Predictions of a model fitted to DFT for materials that may not exist

ML-r2SCAN+rVV10 with HSE06 band edges run on film of lead(111) on yttrium fluoride (111) (β-YF3 type) finished: electron barrier = 4.0 eV
ML-r2SCAN+rVV10 with HSE06 band edges run on film of Pt3Sn(111) on tantalum pentoxide (111) (B-type pentoxide type) finished: electron barrier = 1.5 eV
ML-r2SCAN+rVV10 with HSE06 band edges run on film of CuAu(101) on hafnium silicate (100) (zircon type) finished: electron barrier = 2.9 eV
ML-r2SCAN+rVV10 with HSE06 band edges run on film of iridium(111) on yttrium fluoride (111) (β-YF3 type) finished: electron barrier = 4.9 eV
ML-r2SCAN+rVV10 with HSE06 band edges run on film of gold(001) on aluminum nitride (11−20) (wurtzite type) finished: electron barrier = 3.3 eV
ML-r2SCAN+rVV10 with HSE06 band edges run on film of cadmium(0001) on sodium tantalate (010) (orthorhombic perovskite type) finished: electron barrier = 0.5 eV
ML-r2SCAN+rVV10 with HSE06 band edges run on film of chromium(110) on gallium oxide (01−12) (corundum structure) finished: electron barrier = 0.7 eV
ML-r2SCAN+rVV10 with HSE06 band edges run on Ir(001) on Hf-ended SrHfO3(101) (orthorhombic perovskite structure) finished: electron barrier = 3.1 eV
ML-r2SCAN+rVV10 with HSE06 band edges run on film of iron(110) on strontium molybdate (001) (scheelite type) finished: electron barrier = 0.9 eV
ML-r2SCAN+rVV10 with HSE06 band edges run on film of lithium(110) on barium oxide (001) (rock salt type) finished: electron barrier = 0.3 eV
ML-r2SCAN+rVV10 with HSE06 band edges run on film of rhodium(001) on lanthanum oxybromide (001) (matlockite type) finished: electron barrier = 1.7 eV
ML-r2SCAN+rVV10 with HSE06 band edges run on film of tin(100) on strontium oxide (110) (rock salt type) finished: electron barrier = 1.3 eV
ML-r2SCAN+rVV10 with HSE06 band edges run on film of calcium(001) on sodium chloride (001) (rock salt type) finished: electron barrier = 1.1 eV
ML-r2SCAN+rVV10 with HSE06 band edges run on film of tungsten(110) on magnesium oxide (001) (rock salt type) finished: electron barrier = 3.3 eV
ML-r2SCAN+rVV10 with HSE06 band edges run on film of rhenium(0001) on potassium chloride (001) (rock salt type) finished: electron barrier = 2.8 eV
ML-r2SCAN+rVV10 with HSE06 band edges run on film of antimony(0001) on Zr-terminated strontium zirconate (101) (orthorhombic perovskite type) finished: electron barrier = 2.8 eV
ML-r2SCAN+rVV10 with HSE06 band edges run on film of nickel monoaluminide (110) on lanthanum gallate (120) (orthorhombic perovskite type) finished: electron barrier = 2.1 eV
ML-r2SCAN+rVV10 with HSE06 band edges run on film of nickel(111) on zinc fluoride (100) (rutile type) finished: electron barrier = 1.9 eV
ML-r2SCAN+rVV10 with HSE06 band edges run on Bi(0001) on Ta3N5(110) (pseudobrookite structure) finished: electron barrier = 0.5 eV
ML-r2SCAN+rVV10 with HSE06 band edges run on film of palladium(001) on thorium dioxide (110) (fluorite type) finished: electron barrier = 3.7 eV
ML-r2SCAN+rVV10 with HSE06 band edges run on Rh(111) on CuAlO2(01−12) (delafossite structure) finished: electron barrier = 2.0 eV
ML-r2SCAN+rVV10 with HSE06 band edges run on film of cobalt(0001) on yttrium disilicate (111) (thortveitite type) finished: electron barrier = 2.5 eV
ML-r2SCAN+rVV10 with HSE06 band edges run on film of palladium(111) on Al-terminated lithium aluminate (101) (γ-LiAlO2 type) finished: electron barrier = 3.7 eV
ML-r2SCAN+rVV10 with HSE06 band edges run on Tl(0001) on LiGaO2(010) (β-NaFeO2 structure) finished: electron barrier = 1.5 eV
ML-r2SCAN+rVV10 with HSE06 band edges run on film of nickel(111) on yttrium disilicate (110) (thortveitite type) finished: electron barrier = 2.6 eV
ML-r2SCAN+rVV10 with HSE06 band edges run on film of tantalum(110) on zinc fluoride (110) (rutile type) finished: electron barrier = 1.4 eV
ML-r2SCAN+rVV10 with HSE06 band edges run on film of lead(111) on lithium aluminate (100) (γ-LiAlO2 type) finished: electron barrier = 2.3 eV
ML-r2SCAN+rVV10 with HSE06 band edges run on film of platinum(001) on tin dioxide (110) (rutile type) finished: electron barrier = 0.2 eV
ML-r2SCAN+rVV10 with HSE06 band edges run on film of gold(111) on tellurium dioxide (101) (paratellurite type) finished: electron barrier = 1.9 eV
ML-r2SCAN+rVV10 with HSE06 band edges run on film of rhodium(001) on lithium phosphate (010) (lithiophosphate type) finished: electron barrier = 4.4 eV
ML-r2SCAN+rVV10 with HSE06 band edges run on Au(001) on SrMoO4(112) (scheelite structure) finished: electron barrier = 1.7 eV
ML-r2SCAN+rVV10 with HSE06 band edges run on Ni(001) on LaInO3(010) (orthorhombic perovskite structure) finished: electron barrier = 1.9 eV